Surrogate-model predictions

compound	functional	remark	work of separation [J/m²]
I-42d ZnSnSb2(110) on Pnma Rb2ZnCl4(010)	ML-r2SCAN+rVV10	-	0.32
film of hexagonal LaGa₂ (101̄1) on orthorhombic AlO₂H (100)	ML-r2SCAN+rVV10	this method failed a lab check: work of separation	0.51
film of tetragonal Sr₂TiO₄ (110) on monoclinic TiS₃ (001)	ML-r2SCAN+rVV10	-	0.32
film of hexagonal V₂AlC (0001) on L12 ThRh₃ (111)	ML-r2SCAN+rVV10	-	5.04
I4/m Ti5Se4(110) on Fm-3m YN(100)	ML-r2SCAN+rVV10	this method failed a lab check: work of separation	1.3
film of D03 LaMg₃ (110) on orthorhombic ScAlO₃ (001)	ML-r2SCAN+rVV10	this method failed a lab check: work of separation	1.83
P42/mnm MgF2(110) on Pnma SrZnO2(001)	ML-r2SCAN+rVV10	-	1.09
P63/mmc Co(0001) on R-3m PtCoO2(11-20)	ML-r2SCAN+rVV10	-	3.08
film of hexagonal Zn (0001) on chalcopyrite-type CuPN₂ (101)	ML-r2SCAN+rVV10	this method failed a lab check: work of separation	2
C2/m Pt3Si(11-1) on P63/mmc NiSb(10-10)	ML-r2SCAN+rVV10	-	2.36
film of body-centered cubic K (111) on face-centered cubic Rh (100)	ML-r2SCAN+rVV10	-	1.46
film of hexagonal Hf (101̄0) on tetragonal PdHg (101)	ML-r2SCAN+rVV10	-	3.59
film of orthorhombic SrCaGe (100) on trigonal Sm₂O₂S (0001)	ML-r2SCAN+rVV10	-	0.71
film of CaCu5-type ThIr₅ (101̄0) on tetragonal AgGaSe₂ (110)	ML-r2SCAN+rVV10	this method failed a lab check: work of separation	2.72
film of trigonal Pd₃P₂S₈ (0001) on hexagonal InN (0001)A	ML-r2SCAN+rVV10	-	0.62
film of tetragonal MgF₂ (100) on cubic Mg₂Si (111)	ML-r2SCAN+rVV10	-	0.53